Machine-learning estimates, not calculations

surrogate r2SCAN+rVV10 gives a film of cubic FeRh(110) on cubic LaSe(100) a work of interfacial separation of 2.1 J m⁻².

surrogate r2SCAN+rVV10 gives NiAl(110) on SiO2(101) (α-cristobalite structure) (remark: this method failed a lab check: a work of adhesion's change between two substrates) a work of separation (WoS) of 0.24 J m⁻².

surrogate r2SCAN+rVV10 predicts that a film of trigonal Ta2C(01-11) on cubic LiCl(100) (remark: this method failed a lab check: work of separation) has a work of interfacial separation of 0.42 J m⁻².

surrogate r2SCAN+rVV10 predicts that a film of tetragonal Mo5Si3(101) on cubic TmMg(110) has a work of interfacial separation of 3.17 J m⁻².

surrogate r2SCAN+rVV10 gives a film of bcc Li(100) on orthorhombic Ca2Sn(100) (remark: this method failed a lab check: work of separation) a work of interfacial separation of 0.97 J m⁻².

surrogate r2SCAN+rVV10 predicts that a film of cubic C(110) on cubic Lu2Ti2O7(110) has a work of interfacial separation of 1.44 J m⁻².

surrogate r2SCAN+rVV10 gives a film of rock-salt KF(100) on spinel ZnCr2O4(100) a work of interfacial separation of 0.77 J m⁻².

surrogate r2SCAN+rVV10 gives a film of tetragonal V5Si3(110) on orthorhombic Sc2Te3(001) (remark: this method failed a lab check: work of separation) a work of interfacial separation of 1.76 J m⁻².

surrogate r2SCAN+rVV10 predicts that Pd(001) on LaOCl(001) (matlockite structure) (remark: this method failed a lab check: a work of adhesion's change between two substrates) has a work of separation (WoS) of 0.74 J m⁻².

surrogate r2SCAN+rVV10 gives a film of cubic CdTe(100) on tetragonal LaOBr(001) a work of interfacial separation of 0.19 J m⁻².

surrogate r2SCAN+rVV10 predicts that a film of cubic ScSb(100) on orthorhombic BaB2Se6(001) (remark: this method failed a lab check: work of separation) has a work of interfacial separation of 0.28 J m⁻².

surrogate r2SCAN+rVV10 predicts that CoAl(110) on Nb2C(0001) (anti-CdI2 structure) (remark: this method has passed no lab check, and failed one on pairs that react) has a work of separation (WoS) of 4.81 J m⁻².